Approximate values: calculated results with some random noise added.

The approximate r2SCAN data give the rigid work of separation for a crystalline Ti₃AlN₄ gate on Al₂O₃, interfacial oxygen 4.5 nm⁻² (remark: a learned potential made the glass) as about 4.75 J m-2.
Applied to ML SnSe₂ on a ZrC (100) electrode, approximate r²SCAN+rVV10 gives the unrelaxed W_sep as 0.6 J m-2.
Next is a crystalline Hf₃TaN₄ gate on HfO₂, interfacial oxygen 2 nm⁻² (remark: a learned potential made the glass), where approximate r2SCAN puts the rigid work of separation at about 4.12 J m-2.
The unrelaxed W_sep that approximate r²SCAN+rVV10 assigns to ML MoSi₂N₄ on a Sn (101) electrode is 0.5 J m-2.
Within the approximate r2SCAN approximation, the rigid work of separation for a crystalline Mo₃AlN₄ gate on ZrO₂, interfacial oxygen 4.5 nm⁻² (remark: a learned potential made the glass) takes the value about 4.9 J m-2.
For the unrelaxed W_sep for ML WSi₂N₄ on a Bi (011̄2) electrode, the approximate r²SCAN+rVV10 value is 0.2 J m-2.
[approximate r²SCAN+rVV10] The unrelaxed W_sep for ML phosphorene on a Co (0001) electrode (remark: the sheet didn't stay whole) is 3.45 J m-2.
Estimated unrelaxed W_sep for monolayer GeSe on Nb2CS2 (approximate r²SCAN+rVV10): about 0.5 J m-2.
For a system consisting of CdCo on amorphous SiO2 (remark: a learned potential made the glass), the approximate r2SCAN rigid work of separation is 0.19 J m-2.
We consider a ReRh gate on SiO₂ (remark: a learned potential made the glass), for which the approximate r2SCAN rigid work of separation is about 0.58 J m-2.
This section concerns a crystalline AgCu gate on HfO₂ (remark: a learned potential made the glass), whose rigid work of separation in approximate r2SCAN is 0.8 J m-2.
If approximate r2SCAN is used for a crystalline Ti₃ZrC₄ gate on HfO₂, interfacial oxygen 7 nm⁻² (remark: a learned potential made the glass), the resulting rigid work of separation is 3.33 J m-2.
The entry for crystalline Ti3MoN4 on amorphous Al2O3 (remark: a learned potential made the glass) records the approximate r2SCAN rigid work of separation as 1.15 J m-2.
Approximate r²SCAN+rVV10 unrelaxed W_sep for ML arsenene on a TaSe₂ electrode: about 0.3 J m-2.
Approximate r2SCAN puts the rigid work of separation for a crystalline PtW gate on HfSiO₄, interfacial oxygen 4.5 nm⁻² (remark: a learned potential made the glass) at about 1.83 J m-2.
The unrelaxed W_sep that approximate r²SCAN+rVV10 assigns to ML WS₂ on an Ir (110) electrode is 1.15 J m-2.
